Predictions of a model fitted to DFT for known or invented materials

[ML-r²SCAN] CaLa3Hf12Zr20Fe4 (#194): magnetisation μ0M = 0.007 T
[ML-r²SCAN] Sr2Pd2Mg3 (#12): resistivity × MFP, worst axis = 23.1 ×10⁻¹⁶ Ω m²
[ML-r2SCAN+rVV10 shifted to the HSE06 gap] AcHICl (#160): n⊥c (λ = 589 nm) = 2.09
[ML-r²SCAN] TaZnAl (Imma): magnetic moment per atom = 0.000 μ_B/atom